Surrogate-model predictions for known or invented materials.

ML-HSE run on amorphous Al-Si-La-O-N (cation ratio Al:Si:La = 60:33:7, N/(N+O) = 0.21) (remark: a learned potential made the glass) finished: predicted Eg (with band tails) = 4.44 eV
an ML model of a learned potential run on amorphous Al-Si-O-N (cation ratio Al:Si = 74:26, N/(N+O) = 0.2) finished: mass per unit volume = 2.85 g/cm³
ML-r2SCAN+rVV10 run on Ga4GeSb2Se in I-4, tetragonal, (110) surface plane finished: surface energy = 0.73 J/m²
ML-r²SCAN run on amorphous Sn60Ga33W7 oxide (remark: a learned potential made the glass) finished: static k value = 13.8
ML-r2SCAN+rVV10 run on AuIn2(111)/PtTe2 monolayer finished: unrelaxed work of separation W_sep = 0.62 J/m²
ML-r2SCAN+rVV10 with HSE06 band edges run on hexagonal WC(11-20)/rhombohedral KLaO2(10-14) Schottky contact (remark: this method failed a lab check) finished: electron barrier height = 1.51 eV
an ML model of a dielectric-dependent hybrid + spin-orbit coupling run on BiGaO3/Na0.5Ag0.5Nb0.75Sb0.25O3 on NdGaO3(001) (remark: this method failed a lab check) finished: conduction-band edge of Na0.5Ag0.5Nb0.75Sb0.25O3 above that of BiGaO3 = -0.91 eV
ML-r2SCAN+rVV10 run on Mg(0001) on Zr-ended ZrB2(0001) (aluminium diboride structure) (remark: this method failed a lab check) finished: work of interfacial separation per unit area = 2.53 J/m²
ML-r2SCAN+rVV10 run on HgPt35S36 in Pmmm, orthorhombic finished: K0 = 147 GPa
ML-r2SCAN+rVV10 run on orthorhombic Nb5B6(010) with a B1 KI(100) overlayer (remark: this method failed a lab check) finished: interface separation energy = 0.84 J/m²
ML-r²SCAN run on Sc2Co3Ru in P63/mmc, hexagonal finished: plasma frequency ωp = 3.20 eV
ML-r²SCAN run on TbAsO4 in I41/amd (remark: without LO-TO splitting) finished: highest Γ-point phonon frequency = 898 cm⁻¹
ML-r2SCANh run on Al6Ga7BiP14 in R3, rhombohedral finished: formation energy = -0.53 eV per atom
ML-r2SCAN+rVV10 with HSE06 band edges run on orthorhombic AgCu2PS4(110)/cubic CaS(100) finished: valence-band edge of AgCu2PS4 above that of CaS = 0.40 eV
ML-r2SCAN+rVV10 with HSE06 band edges run on R-3m RbLaS2(0001) on Fd-3m Si(111) finished: valence-band edge of RbLaS2 above that of Si = -0.01 eV
ML-GGA-PBEsol run on BaAg10In2 in Fmmm finished: formation energy = -0.12 eV per atom
an ML model of a learned potential run on amorphous Ga–Se (47 at.% Ga and 53 at.% Se) finished: mass per unit volume = 4.52 g/cm³
ML-r²SCAN run on V2BeB2 in C2/m, monoclinic finished: K0 = 245 GPa
ML-GGA-PBEsol run on Sc3Hg3Bi2Te4 in P-3m1, trigonal finished: intrinsic resistivity at 300 K = 63 μΩ-cm
ML-r2SCAN+rVV10 with HSE06 band edges run on Rh(111)/GaSe monolayer (remark: this method failed a lab check) finished: electron barrier height = 1.07 eV
ML-r²SCAN run on AlZr2SiTe2 in P-4m2, (001) surface finished: surface energy = 0.08 J/m²
ML-r²SCAN run on Tm in Im-3m, cubic, Mn at infinite dilution finished: enthalpy of solution from the pure element = 0.49 eV
an ML model of the study of adsorption in HSE06+D4 (starting from r2SCAN's structures) run on Co9Cu3SiGe3 in Fmmm, orthorhombic, (111) surface plane finished: energy of adsorption of CO from the D4-corrected HSE06 hybrid functional = -2.24 eV
ML-r2SCAN+rVV10 run on amorphous Bi–Sb–S (33 at.% Bi, 45 at.% Sb and 22 at.% S) (remark: a learned potential made the glass) finished: formation energy E_f = -0.07 eV per atom